Machine-learning estimates, not calculations

ML-predicted r2SCAN+rVV10 predicts that AuSn(0001) with a Ra(110) overlayer has a work of interfacial separation of 2.1 J/m².

ML-predicted r2SCAN+rVV10 gives K₂PtCl₄(111) with a Hf(101̄0) overlayer (remark: this method failed a lab check: work of separation) a work of interfacial separation of 2.6 J/m².

ML-predicted r2SCAN+rVV10 gives GdGaO₃(100) with a Cr(110) overlayer (remark: this method failed a lab check: work of separation) a work of interfacial separation of 2.6 J/m².

ML-predicted r2SCAN+rVV10 gives Y₃Ge₄(001) with a Ti₃AlC₂(0001) overlayer a work of interfacial separation of 3.4 J/m².

ML-predicted r2SCAN+rVV10 predicts that Pm-3m SrMg(110) on Pnma Co2Si(101) has a work of interfacial separation of 2.6 J/m².

ML-predicted r2SCAN+rVV10 predicts that triclinic HfZrO₄(001) [baddeleyite (001)] with a CoPt(001) overlayer (remark: this method failed a lab check: work of separation) has a work of interfacial separation of 2.1 J/m².

ML-predicted r2SCAN+rVV10 predicts that Y₂MoO₆(100) with a VIr₃(100) overlayer (remark: this method failed a lab check: work of separation) has a work of interfacial separation of 2.8 J/m².

ML-predicted r2SCAN+rVV10 predicts that K(110) deposited on zircon-type YVO₄(100) (remark: this method failed a lab check: a work of adhesion's change between two substrates) has a work of separation (WoS) of 0.7 J/m².